Surrogate-model predictions

[ML-predicted HSE06] monoclinic HfO2 (space group P21/c), single Sn atom replacing Hf and Br occupying one O site on neighbouring sites (remark: shallow levels aren't counted): +1/-1 ionization level above the VBM = 4.23 eV
[ML-HSE06] HfZrO4 (space group Pc), 1NN complex of one W atom in place of a host Hf atom with a vacancy left by a missing O atom, an ordered alloy (remark: shallow levels aren't counted): energy of the +1/0 transition above the valence band top = 3.78 eV
[estimated HSE06] 4H-SiC, Pd at a C site next to a Sc atom occupying a Si site (remark: shallow levels aren't counted): -1/-2 charge-state transition energy above the VBM = 2.52 eV
[ML-HSE06] θ-Al2O3, substitutional Ti on the Al site directly beside a single Zr atom replacing Al (remark: shallow levels aren't counted): ε(+2/+1) above the valence band maximum = 3.07 eV
[surrogate HSE06] monoclinic ZrO2, Sr on Zr's site next to Zn on Zr's site (remark: shallow levels aren't counted): ε(-2/-4) referenced to the valence band edge = 2.22 eV
[estimated HSE06] beta-Si3N4, nearest-neighbour configuration of an extra Cr atom between lattice sites and the Hf-on-Si substitution (remark: shallow levels aren't counted): thermodynamic -1/-2 level above the valence band = 4.94 eV
[ML-HSE06] diamond, V_C-N_i complex (remark: shallow levels aren't counted): position of the 0/-1 level above the VBM = 2.64 eV
[ML-HSE06] silicon, interstitial Mn atom adjacent to the Si monovacancy (remark: shallow levels aren't counted): ε(+1/0) above the valence band maximum = 0.36 eV
[surrogate HSE06] cubic BN, complex of a Ca atom occupying a B site and Si substituting for B (remark: shallow levels aren't counted): energy of the +1/0 transition above the valence band top = 0.7 eV
[surrogate HSE06] crystalline InGaZnO4, with Ga and Zn ordered in rows, complex of substitutional Ga on the O sublattice and a vacant O site (remark: shallow levels aren't counted): +1/-1 thermodynamic level (from VBM) = 2.82 eV
[surrogate HSE06] zinc-blende GaAs (space group F-43m), Be at a site normally held by Ga next to interstitial Ni (remark: shallow levels aren't counted): 0/-1 charge-state transition energy above the VBM = 0.55 eV
[ML-predicted HSE06] CaF2 (space group Fm-3m), Te substituting for F beside substitutional Se on the F sublattice (remark: shallow levels aren't counted): E(-1/-2) − E_VBM = 5.34 eV
[ML-HSE06] wurtzite ZnO, nearest-neighbour pair of Sc substituting for Zn and Te substituting for O (remark: shallow levels aren't counted): position of the +2/+1 level above the VBM = 0.09 eV
[ML-estimated HSE06] zinc-blende CdTe (space group F-43m), F_Te-Si_Cd pair (remark: shallow levels aren't counted): +3/+1 level, VBM-referenced = 0.71 eV
[surrogate HSE06] wurtzite GaN, Sr at a site normally held by Ga with an empty N lattice site as its nearest neighbour (remark: shallow levels aren't counted): transition level above valence band (+2/0) = 1.04 eV
[estimated HSE06] quartz-type GeO2, O monovacancy as a nearest neighbour of substitutional Ge on the O site (remark: shallow levels aren't counted): 0/-1 thermodynamic level (from VBM) = 4.27 eV
[surrogate HSE06] zinc-blende GaP (space group F-43m), nearest-neighbor pair of interstitial Na and a vacancy on the Ga site (remark: shallow levels aren't counted): location of ε(+1/0) above the valence band edge = 0.04 eV
[ML-predicted HSE06] periclase (MgO), V_Mg vacancy beside S substituting for O (remark: shallow levels aren't counted): energy of the +2/+1 transition above the valence band top = 1.42 eV
[estimated HSE06] zircon, ZrSiO4, Hf_Si-Li_Si pair (remark: shallow levels aren't counted): ε(-1/-3) above the valence band maximum = 2.43 eV